the a-SiO2/a-HfO2 heterostructure with a ternary oxide interlayer of 75 cation% Nb and 25 cation% Gd was studied in ML-r²SCAN (remark: a learned potential made the glass; this method failed a lab check; the HfO2 is largely crystalline), where its gate threshold voltage shift equals -0.186 V.
Ba2(Ac3H2O6)3·6H2O (R32) was studied in ML-r²SCAN+rVV10 (remark: without LO-TO splitting), where its highest optical phonon frequency at Γ equals 3504 cm⁻¹.
Within ML-r²SCAN, melt-quenched amorphous Zr–Si–Ge–Sc–O–N (12.4 at.% Zr, 9.7 at.% Si, 8.6 at.% Ge, 6.7 at.% Sc, 44.4 at.% O and 18.1 at.% N) (remark: a learned potential made the glass) is found to have an ε_s of 15.2.
the interface between PdTe and 4H-SiC(0001) was studied in ML-r²SCAN with HSE06 band edges (remark: this method failed a lab check), where its φ_Bn equals 1.23 eV.
AlSnTeY (Pnnm) was studied in ML-r²SCAN, where its intrinsic resistivity at 300 K equals 47 uOhm cm.
Cs2MgO4Si (C2/c) was studied in ML-HSE06, on the structure from r²SCAN+U, where its optical dielectric constant equals 2.72.
a trigonal Ti2O(0001)/C-type Ho2O3(100) Schottky contact was studied in ML-r²SCAN+rVV10 with HSE06 band edges (remark: this method failed a lab check; 4f levels left out), where its φ_Bn equals 1.40 eV.
AlAuTi (F-43m) was studied in ML-r²SCAN (remark: without LO-TO splitting), where its highest optical phonon frequency at Γ equals 293 cm⁻¹.
Within ML-r²SCAN+rVV10 with HSE06 band edges, hexagonal AlN(11-20)/cubic Si(100) is found to have a valence band lineup (film measured from the substrate) of -2.95 eV.
Within ML-r²SCAN, melt-quenched amorphous Hf27.9Zr4.1Ba2O66 (remark: a learned potential made the glass) is found to have an ε_s of 19.0.
Within ML-r²SCAN, Ba3NpO9Y2 (P-3m1) is found to have an effective hole mass of 10.1 mₑ.
Within ML-r²SCAN+U, Cd2GeO4 (Fd-3m) is found to have an orientation-averaged linear expansion coefficient α(300 K) of 7.0 ppm/K.
Within ML-r²SCAN, Be9Hg2Te9 (P3m1) (temperature: 300) is found to have an isotope-pure κ_ph at T = 300 K, averaged over directions (BTE, r2SCAN) of 14.0 W/(m K).
Within ML-r²SCAN with hybrid band edges, a GaN channel with an amorphous Si0.8Hf0.2O1.22N0.52 dielectric (remark: a learned potential made the glass; this method failed a lab check) is found to have a conduction band lineup (insulator measured from the semiconductor) of 2.89 eV.
Within ML-r²SCAN, the (011) surface of RaMo3SO13 (P1) (from the bulk band edges) is found to have an ionization energy of 8.29 eV.
Within ML-r²SCAN+rVV10 with HSE06 band edges, 1L ZrNCl in contact with AuAl2(111) (remark: this method failed a lab check) is found to have a φ_Bn of 0.11 eV.